Estimates from a network trained on simulations for known or invented materials (not first-principles results):

When c-BN(110) with a PdGe overlayer is calculated with ML-r2SCAN with HSE06 band edges (remark: this method failed a lab check), the electron injection barrier is 2.52 eV. When a phosphorus atom occupying a sulfur lattice site (P_S) in CuGaSSe (I212121) is calculated with ML-r2SCAN with HSE06 band edges (remark: further charges may be stable), the E(0/-) - E_VBM is 0.45 eV. We ran ML-r2SCAN+rVV10 on H2S (I41/acd) and found that its conduction-band effective mass is 0.68 m0. When a dilute P solute in Zr (P63/mmc) is calculated with ML-r2SCAN, the solution energy relative to the elemental solute is -1.48 eV. We ran ML-r2SCAN on YbHf2Sb2 (R-3m) and found that its predicted bandgap energy is 0.00 eV. We ran ML-HSEsol on Ge3Mo2O12 (Cmmm) and found that its predicted bandgap energy is 2.02 eV. When LaAu2F8 (I422) is calculated with ML-r2SCAN+D3, the ΔHf is -2.29 eV per atom. We ran ML-r2SCAN with HSE06 band edges on a nitrogen atom occupying an oxygen lattice site (N_O) in O25P6Si5 (R-3) (under the most favorable growth conditions for the defect) (remark: further charges may be stable) and found that its formation energy for EF in the middle of the band gap is 1.27 eV. When the Ag6AlZn (100) surface (P4/mmm) is calculated with ML-r2SCAN, the E_vac − EF is 4.40 eV. We ran ML-r2SCAN on the ordered Hg0.5Zn0.5SnAs2 (211) surface (I-4) and found that its γ_surf is 0.59 J m⁻². We ran ML-HSE06 with spin–orbit coupling on Zn0.9375Cd0.0625Se/AlP on ZnSe(001) (remark: this method failed a lab check) and found that its valence band offset (first layer relative to the second layer) is -0.05 eV. When the Cu(111)/MoSi2N4 monolayer junction is calculated with ML-r2SCAN+rVV10, the rigid work of separation is 0.44 J m⁻². We ran ML-r2SCAN on the neutral tin vacancy (V_Sn) in FSn3 (Pnma) (Sn-rich growth conditions) and found that its ΔEf is 0.58 eV. We ran ML-r2SCAN on Ag3AuO2 (R-3m) (remark: without LO-TO splitting) and found that its highest Γ-point phonon frequency is 588 1/cm. When HfRh3Ga2 (P-3m1) is calculated with ML-r2SCAN, the modulus of rigidity (G) is 42.3 GPa. We ran ML-r2SCAN+U on MgPtMoO6 (P2/c) and found that its effective mass of holes is 2.53 m0.